Surrogate-model predictions

At the ML-predicted r2SCAN+rVV10 level, cubic ZrMo2(100) deposited on cubic ZrW2(100) shows a work of separation of 6.85 J/m².
According to ML-predicted r2SCAN+rVV10, Cmcm TiSi2(021) on Fm-3m Ac(110) has a work of separation of 2.25 J/m².
According to ML-predicted r2SCAN+rVV10, cubic HfPdSn(100) deposited on cubic GaN(100) has a work of separation of 4.01 J/m².
According to ML-predicted r2SCAN+rVV10, 4H SiC(11-20) deposited on orthorhombic GeAsSe(001) has a work of separation of 1.05 J/m².
According to ML-predicted r2SCAN+rVV10, tetragonal Nb5Se4(110) deposited on hexagonal LaZn5(11-21) has a work of separation of 1.52 J/m².
According to ML-predicted r2SCAN+rVV10, monoclinic SrBi2O4(100) deposited on rhombohedral KTbS2(10-14) has a work of separation of 0.32 J/m².
At the ML-predicted r2SCAN+rVV10 level, orthorhombic Ta3N5(001) deposited on trigonal SrSb2O6(10-11) shows a work of separation of 2.23 J/m².
According to ML-predicted r2SCAN+rVV10, trigonal Ti2O(0001) deposited on orthorhombic Nb2C(201) has a work of separation of 4.63 J/m².
At the ML-predicted r2SCAN+rVV10 level, rhombohedral TeO3(0001) deposited on cubic K2Te(111) shows a work of separation of 1.02 J/m².
According to ML-predicted r2SCAN+rVV10, cubic NiSi2(111) deposited on cubic ScN(100) (remark: this method failed a lab check: work of separation) has a work of separation of 1.63 J/m².
According to ML-predicted r2SCAN+rVV10, a Na(110) coating on HfC(110) (remark: this method has passed no lab check, and failed one on pairs that react) has a work of separation of 1.63 J/m².
At the ML-predicted r2SCAN+rVV10 level, Fm-3m Co(110) on Pnma ScAlO3(100) (remark: this method failed a lab check: work of separation) shows a work of separation of 1.97 J/m².
According to ML-predicted r2SCAN+rVV10, Cd(0001) on TaN(001) (rock salt structure) (remark: this method has passed no lab check, and failed one on pairs that react) has a work of separation of 1.23 J/m².
At the ML-predicted r2SCAN+rVV10 level, orthorhombic BaPbO3(100) deposited on cubic NbRuSb(110) shows a work of separation of 3.75 J/m².
According to ML-predicted r2SCAN+rVV10, monoclinic NbSb2(20-1) deposited on tetragonal RuO2(100) has a work of separation of 1.57 J/m².
According to ML-predicted r2SCAN+rVV10, tetragonal BiOF(001) deposited on tetragonal Sr4P2O(101) has a work of separation of 0.89 J/m².
At the ML-predicted r2SCAN+rVV10 level, orthorhombic YGe3(010) deposited on cubic YN(100) (remark: this method failed a lab check: work of separation) shows a work of separation of 1.13 J/m².
According to ML-predicted r2SCAN+rVV10, Pm-3m Ti3AlN(100) on I4/mcm CuAl2(110) has a work of separation of 2.61 J/m².
According to ML-predicted r2SCAN+rVV10, tetragonal NbAs(001) deposited on tetragonal FePt(001) has a work of separation of 4.45 J/m².
According to ML-predicted r2SCAN+rVV10, tetragonal WSi2(001) deposited on rhombohedral AgInO2(01-12) (remark: this method failed a lab check: work of separation) has a work of separation of 2.29 J/m².
At the ML-predicted r2SCAN+rVV10 level, cubic ScPt3(111) deposited on rhombohedral La4Ti3O12(0001) (remark: this method failed a lab check: work of separation) shows a work of separation of 1.84 J/m².
At the ML-predicted r2SCAN+rVV10 level, orthorhombic Nb2C(201) deposited on orthorhombic VB(010) shows a work of separation of 5.79 J/m².
According to ML-predicted r2SCAN+rVV10, cubic GaAs(110) deposited on orthorhombic LaGaO3(001) has a work of separation of 1.43 J/m².
At the ML-predicted r2SCAN+rVV10 level, orthorhombic NiSb2(101) deposited on monoclinic CuNbO3(110) (remark: this method failed a lab check: work of separation) shows a work of separation of 0.71 J/m².
According to ML-predicted r2SCAN+rVV10, rhombohedral TeO3(01-12) deposited on rhombohedral LaAlO3(11-20) has a work of separation of 3.15 J/m².
At the ML-predicted r2SCAN+rVV10 level, a Hf(0001) coating on AlF3(01−12) (remark: this method failed a lab check: a work of adhesion's change between two substrates) shows a work of separation of 1.06 J/m².
According to ML-predicted r2SCAN+rVV10, rhombohedral CuInO2(11-20) deposited on tetragonal SrS2(112) has a work of separation of 1.04 J/m².
At the ML-predicted r2SCAN+rVV10 level, R-3m CuGaO2(01-12) on P4/nmm AgLaOS(001) shows a work of separation of 0.84 J/m².
According to ML-predicted r2SCAN+rVV10, Pnma Pd3B(110) on F-43m AlSb(110) (remark: this method failed a lab check: work of separation) has a work of separation of 1.95 J/m².
According to ML-predicted r2SCAN+rVV10, cubic YPt3(100) deposited on tetragonal ZnGa2Se4(001) (remark: this method failed a lab check: work of separation) has a work of separation of 2.06 J/m².
At the ML-predicted r2SCAN+rVV10 level, trigonal Ta2C(10-10) deposited on TaN(10-11) [P-6m2] shows a work of separation of 4.83 J/m².
At the ML-predicted r2SCAN+rVV10 level, I-43d Y2C3(100) on I4/mmm Ba2SnO4(001) (remark: this method failed a lab check: work of separation) shows a work of separation of 1.08 J/m².